Machine-learning estimates, not calculations

formula & theory & remark & interface separation energy [J/m^2] \\
\hline
orthorhombic CaAg(111)/bcc W(110) stack & ML-predicted r2SCAN+rVV10 & - & 2.48 \\
orthorhombic BaTiO$_{3}$(010)/orthorhombic Ag$_{2}$SO$_{4}$(011) stack & ML-predicted r2SCAN+rVV10 & - & 1.31 \\
Fm-3m ZrN(100) on P4/mcc TaTe4(110) & ML-predicted r2SCAN+rVV10 & - & 0.93 \\
bcc Li(110)/fcc Au(100) stack & ML-predicted r2SCAN+rVV10 & - & 3 \\
hexagonal Mo$_{2}$GaC(0001)/tetragonal CuAlSe$_{2}$(110) stack & ML-predicted r2SCAN+rVV10 & this method failed a lab check: work of separation & 2.54 \\
P-3m1 PtSe2(0001) on P63/mmc Zr2InN(10-10) & ML-predicted r2SCAN+rVV10 & - & 1.16 \\
orthorhombic Hf$_{3}$AlN(001)/rock-salt ThP(100) stack & ML-predicted r2SCAN+rVV10 & - & 2 \\
rhombohedral Bi(0001)/trigonal NiTe$_{2}$(0001) stack & ML-predicted r2SCAN+rVV10 & - & 0.43 \\
body-centered tetragonal In(110)/Pu2C3-type Y$_{2}$C$_{3}$(110) stack & ML-predicted r2SCAN+rVV10 & - & 1.77 \\
fcc Au(111)/bcc Cr(110) stack & ML-predicted r2SCAN+rVV10 & - & 3.56 \\
fcc Ag(110)/cubic RbCl(100) stack & ML-predicted r2SCAN+rVV10 & this method failed a lab check: work of separation & 0.35 \\
bcc Cs(110)/rhombohedral MnTiO$_{3}$(0001) stack & ML-predicted r2SCAN+rVV10 & this method failed a lab check: work of separation & 1 \\